Approximate values: calculated results with some random noise added.

The approximate r²SCAN metastable charge-state transition level (3−/4−) referenced to the VBM for a Si vacancy neighboring an As atom occupying a Si lattice site in alpha-quartz SiO2 (P3_221, trigonal) (remark: As_Si–v_Si(-3) may not be converged) is about 6.0 eV.
Approximate HSE06 | an interstitial K atom neighboring a Ga atom occupying a Si lattice site in alpha-quartz SiO2 (remark: the host may rearrange around Ga_Si–K_i(-2); some electrons of Ga_Si–K_i(-2) may be the host's own) | metastable charge-state transition level (1−/2−) referenced to the VBM | 6.5 eV
When a Zr atom occupying a Ga lattice site neighboring a C atom occupying an O lattice site in β-Ga2O3 (remark: C_O–Zr_Ga(+4) has rearranged away from the named sites; C_O–Zr_Ga(+4) may not be converged) is treated with approximate HSE06, the metastable charge-state transition level (4+/3+) referenced to the VBM is 1.99 eV.
Approximate HSE06 puts the metastable charge-state transition level (3+/2+) referenced to the VBM for B on Si's site next to N on O's site in HfSiO4 (I41/amd) at 1.97 eV.
The metastable charge-state transition level (2+/1+) referenced to the VBM for a N atom occupying an O lattice site in monoclinic ZrO2 (P2_1/c, monoclinic), according to approximate r²SCAN, is about 1.76 eV.
For C on O's site next to Zr on Hf's site in HfO2 (Pca21), we find the approximate HSE06 metastable charge-state transition level (1−/2−) referenced to the VBM to be about 3.1 eV.
Applied to a C atom occupying an O lattice site in rutile SnO2 (P4_2/mnm, tetragonal) (remark: C_O(+6) may not be converged; the host may rearrange around C_O(+6)), approximate PBE0 gives the metastable charge-state transition level (6+/5+) referenced to the VBM as about 1.75 eV.
For reference, the approximate r²SCAN metastable charge-state transition level (1−/2−) referenced to the VBM for a strontium divacancy in tetragonal TiSrO3 (I4/mcm, tetragonal) (remark: sensitive to the host's soft mode; the perfect host can distort, which the reference lacks; the host may rearrange around v_Sr–v_Sr(-1)) is about 0.79 eV.
With the approximate PBE0 functional, the metastable charge-state transition level (0/1−) referenced to the VBM for an interstitial O atom in beta-Si3N4 works out to 2.92 eV.
